Machine-learning estimates for real and hypothetical materials (not calculations)

| Compound | Functional | Remark | Modulus of elasticity in tension [GPa] |
|---|---|---|---|
| amorphous Y81Te14Hf5 oxide | ML-r2SCAN+rVV10 | a learned potential made the glass | 102 |